Estimated by a model fitted to DFT

## La(111) on cubic perovskite-structured SrMoO3(110)
estimated r2SCAN+rVV10 results
remark: this method has passed no lab check, and failed one on pairs that react
interfacial work of separation: 2.57 J m⁻²

## SrY2O4(001) covered by Nb3Al2C(110)
estimated r2SCAN+rVV10 results
remark: this method failed a lab check: work of separation
interfacial work of separation: 1.65 J m⁻²

## F-43m AlAs(100) on R-3m SrCN2(01-12)
estimated r2SCAN+rVV10 results
interfacial work of separation: 1.09 J m⁻²

## Ag2SiO3(001) covered by AgYTe2(001)
estimated r2SCAN+rVV10 results
interfacial work of separation: 1.31 J m⁻²

## MnPt(101) covered by MgAu(110)
estimated r2SCAN+rVV10 results
interfacial work of separation: 2.5 J m⁻²

## CaF2(111) covered by NbSi2(10-10)
estimated r2SCAN+rVV10 results
remark: this method failed a lab check: work of separation
interfacial work of separation: 0.84 J m⁻²

## Nb(110) on bismite-structured Bi2O3(−101)
estimated r2SCAN+rVV10 results
remark: this method failed a lab check: a work of adhesion's change between two substrates
interfacial work of separation: 2.63 J m⁻²

## CuPd(110) on FeB-structured HfSi(210)
estimated r2SCAN+rVV10 results
remark: this method has passed no lab check, and failed one on pairs that react
interfacial work of separation: 3.64 J m⁻²

## MoP(10-10) covered by PdGe(011)
estimated r2SCAN+rVV10 results
interfacial work of separation: 1.7 J m⁻²

## LaScO3(100) covered by LaGaO3(001)
estimated r2SCAN+rVV10 results
interfacial work of separation: 2.87 J m⁻²

## Ag3PO4(100) covered by KBiS2(10-14)
estimated r2SCAN+rVV10 results
interfacial work of separation: 0.84 J m⁻²

## LiF(100) covered by SrRuO3(010)
estimated r2SCAN+rVV10 results
remark: this method failed a lab check: work of separation
interfacial work of separation: 1.23 J m⁻²

## PtAl(111) covered by Cu(100)
estimated r2SCAN+rVV10 results
interfacial work of separation: 3.24 J m⁻²

## Pnma SrCaSn(001) on P63/m Si3N4(10-10)
estimated r2SCAN+rVV10 results
interfacial work of separation: 1.86 J m⁻²

## KCuO2(110) covered by hexagonal GaN(10-10)
estimated r2SCAN+rVV10 results
interfacial work of separation: 1.04 J m⁻²

## Im-3m Fe(110) on Pm-3m TbHg(100)
estimated r2SCAN+rVV10 results
interfacial work of separation: 3.33 J m⁻²

## NdNbO4(010) covered by V2MoO8(010)
estimated r2SCAN+rVV10 results
interfacial work of separation: 1.44 J m⁻²

## SrSn(010) covered by Ag(110)
estimated r2SCAN+rVV10 results
interfacial work of separation: 1.2 J m⁻²

## YCu5(0001) covered by TiRe(110)
estimated r2SCAN+rVV10 results
interfacial work of separation: 3.94 J m⁻²

## NbGe2(0001) covered by V3Si(111)
estimated r2SCAN+rVV10 results
interfacial work of separation: 3.89 J m⁻²

## PtSn(10-10) covered by YGe(111)
estimated r2SCAN+rVV10 results
interfacial work of separation: 1.62 J m⁻²

## TiIr3(110) covered by TiC(100)
estimated r2SCAN+rVV10 results
interfacial work of separation: 3.74 J m⁻²

## AlInP2(112) [zincblende (110)] covered by cubic La2O3(110)
estimated r2SCAN+rVV10 results
interfacial work of separation: 1.36 J m⁻²

## Fm-3m TbTe(100) on P63/mmc Ti3SiC2(10-12)
estimated r2SCAN+rVV10 results
interfacial work of separation: 1.42 J m⁻²

## NiSb2(010) covered by Y5Si3(10-10)
estimated r2SCAN+rVV10 results
interfacial work of separation: 2.15 J m⁻²

## cubic GeTe(111) covered by Pd(100)
estimated r2SCAN+rVV10 results
remark: this method failed a lab check: work of separation
interfacial work of separation: 2.51 J m⁻²

## Pt(111) covered by LaPd3(110)
estimated r2SCAN+rVV10 results
interfacial work of separation: 3.48 J m⁻²

## Ru4Si3(010) covered by RuO2(101)
estimated r2SCAN+rVV10 results
interfacial work of separation: 2.61 J m⁻²

## SrCO3(100) covered by LiPd(0001)
estimated r2SCAN+rVV10 results
remark: this method failed a lab check: work of separation
interfacial work of separation: 0.92 J m⁻²

## Ba2OTe(001) covered by Ti5Si3(10-10)
estimated r2SCAN+rVV10 results
remark: this method failed a lab check: work of separation
interfacial work of separation: 0.93 J m⁻²

## Pm-3n Mo3Ge(100) on Fm-3m SrSe(100)
estimated r2SCAN+rVV10 results
remark: this method failed a lab check: work of separation
interfacial work of separation: 1.11 J m⁻²

## Fm-3m Al(100) on P4/nmm NdOCl(001)
estimated r2SCAN+rVV10 results
remark: this method failed a lab check: work of separation
interfacial work of separation: 0.29 J m⁻²